Values estimated by a neural network for possibly hypothetical materials (not first-principles results)

* amorphous Si54Y24Sr22 oxynitride with 5% N: an ML model of a learned potential density (d) 3.61 g/cm^3
* a-Y2O3–Sc2O3–MgO–Al2O3 (35.1 mol% Y2O3, 30.7 mol% Sc2O3, 24.6 mol% MgO, 9.6 mol% Al2O3): an ML model of a learned potential density (d) 4.24 g/cm^3
* a-Al0.7Si0.3O0.93N0.48: an ML model of a learned potential density (d) 2.89 g/cm^3
* amorphous Al65Sb35 oxynitride with 39% N: an ML model of a learned potential density (d) 4.12 g/cm^3
* amorphous Bi26Ge10Te36Se28: an ML model of a learned potential density (d) 5.36 g/cm^3
* amorphous Si75Al25 oxide: an ML model of a learned potential density (d) 2.28 g/cm^3
* a-Sc2O3–Ta2O5 (53 mol% Sc2O3, 47 mol% Ta2O5): an ML model of a learned potential density (d) 5.74 g/cm^3
* a-SrO–SiO2–Y2O3 (52.5 mol% SrO, 38.3 mol% SiO2, 9.3 mol% Y2O3): an ML model of a learned potential density (d) 4.00 g/cm^3
* a-As32Sb5Te63 (at.%): an ML model of a learned potential density (d) 5.58 g/cm^3
* amorphous Si8Ge3Te89: an ML model of a learned potential density (d) 5.41 g/cm^3
* amorphous Mg59Sb33Ta8 oxynitride with 18% N: an ML model of a learned potential density (d) 4.59 g/cm^3
* amorphous As78Ta22 oxide: an ML model of a learned potential density (d) 4.44 g/cm^3
* amorphous P13Si14Te41Se32: an ML model of a learned potential density (d) 4.34 g/cm^3
* amorphous Si53Sc34Ti13 oxynitride with 19% N: an ML model of a learned potential density (d) 3.05 g/cm^3
* amorphous Sb17Si29Se44S10: an ML model of a learned potential density (d) 3.51 g/cm^3
* a-Ga7Ge11S82 (at.%): an ML model of a learned potential density (d) 2.31 g/cm^3
* a-Al10Sb22Se68 (at.%): an ML model of a learned potential density (d) 4.80 g/cm^3
* a-SiO2–Y2O3–MgO (81.8 mol% SiO2, 10.5 mol% Y2O3, 7.7 mol% MgO): an ML model of a learned potential density (d) 2.79 g/cm^3
* a-Al2O3–La2O3–SiO2 (45.9 mol% Al2O3, 37.6 mol% La2O3, 16.5 mol% SiO2): an ML model of a learned potential density (d) 4.47 g/cm^3
* amorphous Ge18As61Se21: an ML model of a learned potential density (d) 4.54 g/cm^3
* a-Al2O3–SiO2–Sc2O3 (49.6 mol% Al2O3, 42.5 mol% SiO2, 7.9 mol% Sc2O3): an ML model of a learned potential density (d) 2.79 g/cm^3
* amorphous As69Si2Te19S10: an ML model of a learned potential density (d) 4.62 g/cm^3
* amorphous As17Se83: an ML model of a learned potential density (d) 4.15 g/cm^3
* a-Ge26Si74 (at.%): an ML model of a learned potential density (d) 4.08 g/cm^3
* a-Ge34Si8As21Sb5Se32 (at.%): an ML model of a learned potential density (d) 4.55 g/cm^3
* amorphous Ge23Sb10Se58Te9: an ML model of a learned potential density (d) 4.43 g/cm^3
* a-As51Se23S26 (at.%): an ML model of a learned potential density (d) 3.74 g/cm^3
* amorphous Ga48Ge9Si11Sb28Se4: an ML model of a learned potential density (d) 5.00 g/cm^3
* a-Si10As7Sb16Te59Se8 (at.%): an ML model of a learned potential density (d) 5.25 g/cm^3
* a-Al0.59Ge0.41O1.42N0.19: an ML model of a learned potential density (d) 3.40 g/cm^3
* a-As4Sb30Te33S33 (at.%): an ML model of a learned potential density (d) 5.00 g/cm^3
* a-Al0.63Si0.37O1.16N0.35: an ML model of a learned potential density (d) 2.81 g/cm^3